Machine-learning estimates, not calculations

monoclinic ZrO2 (P21/c), Cu on Zr's site next to interstitial F by ML-DFT-HSE06 (remark: shallow levels aren't counted) → transition level ε(−2/−3) measured from the VBM 2.67 eV
2H-tungsten diselenide, interstitial K adjacent to a Sr substitutional on W by ML-predicted DFT-HSE06 (remark: shallow levels aren't counted) → transition level ε(−1/−2) measured from the VBM 0.9 eV